ML estimates (not simulated directly)

ML-DD-RSH-CAM run on Ta3Fe3Sn2Sb (F-43m), Sb vacancy (remark: further charges may be stable) finished: trap level Et − Ev (0/-1) = 0.86 eV
ML-r²SCAN with HSE06 band edges run on BiSnSbO6 (P-31c), C on O's site (remark: further charges may be stable) finished: trap level Et − Ev (0/-1) = 1.88 eV
ML-DD-RSH-CAM run on SrSc4O7 (Pmn21), Tm on Sr's site (remark: further charges may be stable; 4f levels left out) finished: trap level Et − Ev (0/-1) = 6.21 eV
ML-r²SCAN+rVV10 with HSE06 band edges run on orthorhombic scandium oxychloride (ScOCl) (Pmmn), selenium substitutional on chlorine (remark: further charges may be stable) finished: trap level Et − Ev (0/-1) = 3.03 eV
ML-r²SCAN+rVV10 with HSE06 band edges run on Zn2SnTe4 (I-4), Te on Zn's site (remark: further charges may be stable) finished: trap level Et − Ev (0/-1) = 0.94 eV
ML-r²SCAN with HSE06 band edges run on orthorhombic strontium gallate (SrGa2O4) (Pnma), interstitial oxygen (remark: further charges may be stable) finished: trap level Et − Ev (0/-1) = 3.24 eV
ML-r²SCAN with HSE06 band edges run on tetragonal BeSiAs2 (I-42d), gallium substitutional on silicon (remark: further charges may be stable) finished: trap level Et − Ev (0/-1) = 0.05 eV
ML-DD-RSH-CAM run on Na3AlF6 (Pna21), F vacancy (remark: further charges may be stable) finished: trap level Et − Ev (0/-1) = 9.34 eV
ML-DD-RSH-CAM run on cubic La12SiO20 (I23), interstitial oxygen (remark: further charges may be stable) finished: trap level Et − Ev (0/-1) = 2.80 eV
ML-HSE06 run on Ag2In2SeS3 (C2), Sb on Se's site (remark: further charges may be stable) finished: trap level Et − Ev (0/-1) = 1.04 eV
ML-r²SCAN with HSE06 band edges run on polar orthorhombic zirconium dioxide, carbon substitutional on oxygen (remark: further charges may be stable) finished: trap level Et − Ev (0/-1) = 3.08 eV
ML-r²SCAN with HSE06 band edges run on cubic barium magnesium tungstate (Ba2MgWO6) (Fm-3m), lanthanum substitutional on barium (remark: further charges may be stable) finished: trap level Et − Ev (0/-1) = 4.29 eV